# Estimates from a network trained on simulations for real and hypothetical materials

[ML-r2SCAN+U] triclinic Cu4Zn3Mg3GeO10 (space group #1): crystallographic density D_x = 5.3 g/cm³
[ML-r2SCAN meta-GGA] B3PS3 (space group Pmn21): DOS-weighted average phonon frequency ω_av = 467 cm-1
[ML-r2SCAN meta-GGA] monoclinic Sn7Cu6TiO24 (space group #8), at T = 300 K: C_V = 2.8 MJ/(m³ K)
[ML-r2SCAN meta-GGA] tetragonal Zn3PtSr2 (space group #139) (remark: probably metallic, and in good metals electrons carry most of the heat): minimum phonon thermal conductivity = 0.44 W/m·K
[ML-r2SCAN meta-GGA] orthorhombic Cu4Au4Sr3 (space group #71): Young's modulus E = 57 GPa
[ML-r2SCAN meta-GGA] rhombohedral La2Y5Al3Ge6Pd9 (space group #160): light transmittance τ_v of a 10 nm layer = 32 %
[ML-HSE06 hybrid DFT] orthorhombic InHoBa2Te5 (space group #36), (010) facet, from the bulk band edges (remark: 4f levels left out): CBM depth below vacuum = 4.3 eV
[ML-r2SCAN meta-GGA] Li3Sb4AsPd5Au3 (space group I4/mmm): DFT+SOC formation energy = -0.4 eV per atom
[ML-r2SCAN meta-GGA] CdBe3O4 (space group I-42m): E_bind of the hole polaron = 293 meV
[ML-r2SCAN meta-GGA] tetragonal ZnY2S3 (space group #139): imaginary part of the dielectric constant due to interband transitions at 2 eV = 5.0
[ML-r2SCAN meta-GGA] monoclinic CdV2Cs2O7 (space group #12), (010) facet: predicted surface bandgap E_g = 3.5 eV
[ML-r2SCAN meta-GGA] orthorhombic Rh4Au5V (space group #51): bulk modulus = 187 GPa